# Estimates from a network trained on simulations for materials that may not exist

We ran ML-HSE06 on Cr2In7H3O15 (space group P2_1) and found that its predicted smallest direct band-gap energy Eg,dir is 2.99 eV. We ran ML-r2SCANh on Lu3AsTe3 (space group Cm) and found that its predicted smallest direct band-gap energy Eg,dir is 1.25 eV. We ran ML-r2SCAN+U on FePtTaO6 (space group Pmm2) and found that its predicted smallest direct band-gap energy Eg,dir is 1.31 eV. When RbTlAu2Se2 (space group Amm2) is calculated with ML-r2SCAN+rVV10, the predicted smallest direct band-gap energy Eg,dir is 1.38 eV. We ran ML-r2SCAN+rVV10 on Y2GeTe4 (space group P2_1/m) and found that its predicted smallest direct band-gap energy Eg,dir is 0.88 eV. When Sr2ScAlS5 (space group Cmc21) is calculated with ML-r2SCAN, the predicted smallest direct band-gap energy Eg,dir is 2.50 eV. When Rb3Sc3US8 (space group R-3m) is calculated with ML-HSE06, the predicted smallest direct band-gap energy Eg,dir is 2.34 eV. We ran ML-HSE06 on ordered AcSb0.5P0.5 (space group P6_3/mmc) and found that its predicted smallest direct band-gap energy Eg,dir is 0.59 eV. We ran ML-HSE06 on RbYCdO3 (space group P21/m) and found that its predicted smallest direct band-gap energy Eg,dir is 3.58 eV. When C13H11ClO3P (space group P-1) is calculated with ML-HSE06, the predicted smallest direct band-gap energy Eg,dir is 4.29 eV. We ran ML-r2SCAN on HfTi2S6 (space group Fddd) and found that its predicted smallest direct band-gap energy Eg,dir is 0.49 eV. We ran ML-r2SCAN on LiPaUO6 (space group P3_112) and found that its predicted smallest direct band-gap energy Eg,dir is 2.24 eV. We ran ML-r2SCAN on GaOs(PO4)2 (space group P-3) and found that its predicted smallest direct band-gap energy Eg,dir is 0.93 eV. We ran ML-HSE06 on Na2Ge2Te5 (space group Pbca) and found that its predicted smallest direct band-gap energy Eg,dir is 1.52 eV. When SiF2Se (space group Pnna) is calculated with ML-HSE06, the predicted smallest direct band-gap energy Eg,dir is 4.37 eV. When Na3NbS4 (space group I-43m) is calculated with ML-HSE06, the predicted smallest direct band-gap energy Eg,dir is 2.62 eV.